Estimates, from a fitted model

Columns: ML-estimated Young's modulus [GPa]; ML-estimated average volume per atom [Å³/atom]; ML-estimated thermal conductivity [W/(m K)]; ML-estimated formation enthalpy per atom [eV/atom]; ML-estimated melting point [K]
As₀.₆₂P₀.₃₈: 59 21.1 9 -0.02 895
Ti₀.₆₅Ta₀.₃₅C: 515 10.61 37 -0.96 3363
RhVTiZrHfC₅: 350 11.06 11 -0.71 2444
LuN3W: 145 14.06 9 -1.03 1965
Si₂V₂C₃N: 367 9.91 22 -0.46 2101
ZrCdTe₃MnS₂: 43.9 26.2 1.1 -0.86 1219
CRu₃: 326 11.66 20 0.07 1925
Ti4.93Nb0.03Si2.664Al0.376: 229 15.61 9 -0.74 2181
CoAlZr: 165 15.84 11 -0.55 1678
Tb₃SmGe₄Rh₆: 171 17.98 10 -0.98 1831
Ta₆.₇Ti₁.₃O₀.₀₂: 167 18.04 20 -0.02 2505
TaGa2 [I4/mmm]: 193 16.98 15 -0.21 1498
Ag₂Se₀.₉₉S₀.₀₁: 37.3 20.1 0.34 -0.14 1130
Nb₄ZrN₄O: 373 11.51 16 -1.54 2460
NbC₀.₈₈₃₅Si₀.₀₄₆₅: 437 11.54 29 -0.70 3192
Dy₀.₈Nd₀.₂TiSi: 132 20.4 6.7 -0.71 2031
Ti₀.₃W₀.₇C: 521 10.30 33 -0.41 2978
NbNi₁.₂Co₀.₈: 260 13.00 19 -0.21 1577
EuLiO₂: 133 12.55 4.8 -2.95 1915
Ti₀.₀₄₂₅Cu₀.₁₂₇₅Ta₀.₇₉V₀.₀₄C: 391 11.19 16 -0.54 2698
Ta6.99Ti0.01Fe6: 264 14.48 8 -0.14 1981
LiTbSi: 116 20.1 3.0 -0.64 1633
SnTaTiC: 222 15.06 27 -0.65 2194
InNb₄N₃ [P6₃/mmc]: 282 12.91 13 -0.98 2129